Surrogate-model predictions

ML-predicted r²SCAN+rVV10 run on hexagonal Pm(0001) on cubic KHgF3(110) (remark: this method failed a lab check: work of separation) finished: ideal work of separation (W_sep) = 4.12 J/m²
ML-predicted r²SCAN+rVV10 run on I4/mmm TiAl3(112) on Fm-3m ZrB12(110) finished: ideal work of separation (W_sep) = 3.71 J/m²
ML-predicted r²SCAN+rVV10 run on cubic HfW2(100) on cubic TbHg(110) finished: ideal work of separation (W_sep) = 3.47 J/m²
ML-predicted r²SCAN+rVV10 run on orthorhombic zirconium monogermanide (001) on tetragonal PdHg(110) finished: ideal work of separation (W_sep) = 1.97 J/m²
ML-predicted r²SCAN+rVV10 run on cubic aluminum arsenide (110) on cubic rubidium hexachlorostannate (110) finished: ideal work of separation (W_sep) = 0.32 J/m²
ML-predicted r²SCAN+rVV10 run on hexagonal NbAu2(10-10) on tetragonal MnIr(110) finished: ideal work of separation (W_sep) = 4.55 J/m²
ML-predicted r²SCAN+rVV10 run on Pnma SrCaSn(100) on Fm-3m BaTe(100) finished: ideal work of separation (W_sep) = 0.76 J/m²
ML-predicted r²SCAN+rVV10 run on tetragonal platinum manganese (001) on orthorhombic indium monosulfide (100) (remark: this method failed a lab check: work of separation) finished: ideal work of separation (W_sep) = 2.38 J/m²